Neural-network predictions for materials that may not exist (not first-principles results):

Calculations on In0.9375Al0.0625P/Zn0.9375Mg0.0625Se on Ge(110) with ML-HSE06 + SOC (remark: this method failed a lab check) yield an electron barrier from the first layer into the second of 0.2 eV.
With ML-r²SCANh, we obtain for Na12U3Tl3SbS18 [Cmc21, #36] (remark: without LO-TO splitting) a highest zone-center phonon of 363 cm⁻¹.
Calculations on a CaZrO3/LaGaxSc1−xO3 (x = 0.75) heterostructure on CaZrO3(001) with an ML model of a dielectric-dependent hybrid + SOC (remark: this method failed a lab check) yield an electron barrier from the first layer into the second of 0.7 eV.
With ML-DFT (r2SCAN), we obtain for Cu2SeO4 [C2/c, #15] an electronic permittivity of 5.2.
Calculations on a ZnxCd1−xSe (x = 0.375)/InxGa1−xP (x = 0.5) heterostructure on InP(001) with ML-HSE06 + SOC (remark: this method failed a lab check) yield a hole barrier from the first layer into the second of -0.5 eV.
With ML-r²SCAN+rVV10, we obtain for ordered K0.5Na0.5SnCl3 [Pnma, #62] an electron effective mass of 1.0 electron masses.
Calculations on calcium nickel oxide (CaNi7O8) [P-6m2, #187] with ML-hybrid DFT (HSE06) yield a formation energy of -1.5 eV per atom.
Calculations on scandium vanadium carbide (Sc3VC4) [Pm-3m, #221] with ML-DFT (r2SCAN) yield a formation energy of -0.4 eV per atom.